Estimates for ideal, clean interfaces

[ML-predicted r2SCAN+rVV10] Ni(001) on Mo2C(101) (remark: this method has passed no lab check, and failed one on pairs that react): work of separation = 4.26 J/m²
[ML-predicted r2SCAN+rVV10] cubic MgAg(111)/rhombohedral RbLuS2(0001) interface (remark: this method failed a lab check: work of separation): work of separation = 0.33 J/m²
[ML-predicted r2SCAN+rVV10] orthorhombic WTe2(001)/monoclinic Y2SiO5(10-1) interface (remark: this method failed a lab check: work of separation): work of separation = 0.3 J/m²
[ML-predicted r2SCAN+rVV10] inverse perovskite Ti3AlN(110)/tetragonal CuAl2(110) interface: work of separation = 3.75 J/m²